Rough figures, taken from calculations and perturbed at random.

Here the formation energy of a vacancy for Ag migration by the vacancy mechanism in Cu (Fm-3m, fcc, on Cu's site, paired with a vacancy of Cu) is given by approximate r2SCAN as 0.78 eV.
The approximate r²SCAN with HSE06 band edges result for the barrier height Φ$_{Bp}$ of Ni2Si on 3C-SiC(001) (remark: this method failed its lab check) is about 1.66 eV.
Within approximate r2SCAN, the segregation energy from bulk In$_{0.5}$Al$_{0.5}$As for interstitial H at the In$_{0.5}$Al$_{0.5}$As/In$_{0.5}$Ga$_{0.5}$As(001) interface (areal density 1.44 × 10¹⁴ cm⁻²) comes to about -0.27 eV.
For InAs on (001) GaSb with Sc substitution for Ga at the interface (areal density 1.33 × 10¹⁴ cm⁻²), we find the approximate r2SCAN segregation energy from bulk GaSb to be -0.13 eV.
Approximate HSE06 puts the pair binding energy (positive if bound) for neutral pair from neutral constituents for a S dopant on a N site neighboring a vacant N site in hexagonal GaN at about 1.33 eV.
The entry for an interfacial Al_Ge or Al_Si defect in the Ge/Si(110) heterostructure (areal density 1.59 × 10¹⁴ cm⁻²) records the approximate HSE06 dopant energy on the Ge lattice site in the second Ge atomic layer from the interface, relative to the primary interface site as about -0.01 eV.
Note on Si solute in Au at 750 K: intergranular segregation free energy with approximate r2SCAN is about -0.8 eV.
Checked the approximate HSE06 metastable (3+/2+) triple donor level below the conduction band for La on Hf's site next to N on O's site in HfO2 (Pca21) and got about 4.8 eV.
Based on approximate r2SCAN, the upper-bound estimate of the (1 0 $\bar{1}$) in-plane migration energy barrier for interstitial Sn ($\mathrm{Sn_{i}}$) diffusion in monoclinic Al$_2$O$_3$ (aluminum oxide) (C2/m, no. 12, θ-phase, q = 0) is estimated at about 2.92 eV.
At the approximate HSE06 level, the metastable (−/2−) double acceptor level below the conduction band for a Mg dopant on a Hf site in ferroelectric orthorhombic HfO$_2$ is about 4.95 eV.
At the approximate r²SCAN (VASP, relaxed) level, the electron barrier height shift for substitutional Ga on Si site 5 (5 Ti and 3 Si neighbors) in the film of the amorphous Ti$_{0.50}$Si$_{0.50}$/Si contact (sample 1) is about -0.03 eV.
With approximate HSE06 with spin–orbit coupling, the valence-band edge of Si$_{0.34375}$Ge$_{0.65625}$ above that of Si$_{0.5}$Ge$_{0.5}$ for the Ge$_{0.65625}$Si$_{0.34375}$/Ge$_{0.5}$Si$_{0.5}$ heterojunction grown on Ge(110) is about 0.16 eV.
For the metastable (3−/4−) transition level above the valence band for a C dopant on an O site neighboring a Mg dopant on a Zr site in baddeleyite (ZrO$_2$), the approximate r2SCAN value is about 3.36 eV.
